Machine-learning estimates, not calculations

ZrTe(10-10) on top of TiW(111) [bcc (111)] by ML-estimated r2SCAN+rVV10 -> work of separation per unit area 1.9 J/m^2
ErMg(100) on top of CuAl(001) by ML-estimated r2SCAN+rVV10 -> work of separation per unit area 3.2 J/m^2
CaPtO3(110) on top of Ba2ZrO4(001) by ML-estimated r2SCAN+rVV10 -> work of separation per unit area 1.1 J/m^2
Y2BiO2(101) on top of fcc Co(100) by ML-estimated r2SCAN+rVV10 -> work of separation per unit area 1.6 J/m^2
Ga(010)/YTaO4(010) interface by ML-estimated r2SCAN+rVV10 (remark: this method failed a lab check: a work of adhesion's change between two substrates) -> interface separation energy 0.7 J/m^2
PtSi(100) on top of PtS(100) by ML-estimated r2SCAN+rVV10 (remark: this method failed a lab check: work of separation) -> work of separation per unit area 2.4 J/m^2
Li(110) on SiO2(110) (rutile structure) by ML-estimated r2SCAN+rVV10 (remark: this method failed a lab check: a work of adhesion's change between two substrates) -> interface separation energy 1.6 J/m^2
Fe3O4(110) on top of monoclinic Ga2O3(100) by ML-estimated r2SCAN+rVV10 (remark: this method failed a lab check: work of separation) -> work of separation per unit area 1.1 J/m^2
Pd4S(001) on top of orthorhombic BiVO4(010) by ML-estimated r2SCAN+rVV10 (remark: this method failed a lab check: work of separation) -> work of separation per unit area 1.3 J/m^2
Nb3Sn(111) on top of SrWO4(001) by ML-estimated r2SCAN+rVV10 (remark: this method failed a lab check: work of separation) -> work of separation per unit area 1.5 J/m^2
CuZn(110)/zinc blende-structured SiC(110) interface by ML-estimated r2SCAN+rVV10 (remark: this method failed its lab check) -> interface separation energy 2.5 J/m^2
CoPt(001) on top of Si(110) by ML-estimated r2SCAN+rVV10 (remark: this method failed a lab check: work of separation) -> work of separation per unit area 4.7 J/m^2
Fm-3m Ag(111) on P63/mmc Tc(0001) by ML-estimated r2SCAN+rVV10 -> work of separation per unit area 3.1 J/m^2
KErTe2(10-11) on top of ZrSe2(0001) by ML-estimated r2SCAN+rVV10 -> work of separation per unit area 0.2 J/m^2
KCuO2(010) on top of RbAu(110) by ML-estimated r2SCAN+rVV10 -> work of separation per unit area 0.4 J/m^2
VB2(10-11) on top of In2O3(110) by ML-estimated r2SCAN+rVV10 (remark: this method failed a lab check: work of separation) -> work of separation per unit area 1.8 J/m^2